# ML estimates

crystal & symmetry & system & theory & remark & E_vac − E_VBM [eV] \\
\hline
H2SeO4(102) surface & P212121, No. 19 & from the bulk band edges & ML-HSE06 & - & 9.77 \\
CuF5(100) surface & C2, No. 5 & from the bulk band edges & ML-HSE06 & - & 10.86 \\
BaAlO(BO3) & P-6, No. 174 & (11-21)-oriented surface, from the bulk band edges & ML-HSE06 & - & 7.30 \\
Cs5Ti3BeGa3O14(001) surface & Cm, No. 8 & from the bulk band edges & ML-HSE06 & - & 5.72 \\
MgSc4O7(110) surface & Cmcm, No. 63 & from the bulk band edges & ML-r²SCAN & - & 5.95 \\
CaB2TeO6 & Cc & (010) surface, from the bulk band edges & ML-HSE06 & - & 7.74 \\
YGaSe3O12 & P1 & (101) surface, from the bulk band edges & ML-r²SCAN & - & 8.80 \\
strontium bromate(110) surface & Fm-3m, No. 225 & from the bulk band edges & ML-HSE06 & - & 8.39 \\
MgW2O4(010) surface & P21/c, No. 14 & from the bulk band edges & ML-r²SCAN+U & - & 4.42 \\
ZnNi4O5(011) surface & Immm, No. 71 & from the bulk band edges & ML-r²SCAN+U & - & 5.04 \\
ScPaSe4(10-1) surface & C2/m, No. 12 & from the bulk band edges & ML-HSE06 & - & 6.20 \\
samarium digermanate pyrochlore(100) surface & - & from the bulk band edges & ML-r²SCAN & 4f levels left out & 5.71 \\